Calculated results with some random noise added

zinc-blende BN in F-43m, cubic, Br_i migration, charge state -1 | approximate hybrid DFT (HSE06) | migration barrier for 3D diffusion: 4.46 eV
baddeleyite-type HfO2, defect pair of La on the Hf site and F on the O site (La_Hf–F_O) | approximate hybrid DFT (HSE06) | complex binding energy for neutral defects (positive = bound): 5.15 eV